Calculated results with some random noise added

1. HfO2 [Pca2_1], defect pair of Si replacing Hf and interstitial O: approximate HSE06 binding energy (positive if they attract) (Si_Hf(+1) + O_i(0) → Si_Hf–O_i(+1)) 0.83 eV